Surrogate-model predictions

FeB(001) covered by MoB(001) by ML-estimated r2SCAN+rVV10 => work of separation 3.9 J m⁻²
HfB12(110) covered by YPd3(110) by ML-estimated r2SCAN+rVV10 => work of separation 4.1 J m⁻²
HfS2(0001) covered by Mo2B(211) by ML-estimated r2SCAN+rVV10 (remark: this method failed a lab check: work of separation) => work of separation 1.23 J m⁻²
Au(111)/Sn-terminated 211 MAX-structured Zr2SnC(0001) interface by ML-estimated r2SCAN+rVV10 (remark: this method has passed no lab check, and failed one on pairs that react) => work of separation 2.22 J m⁻²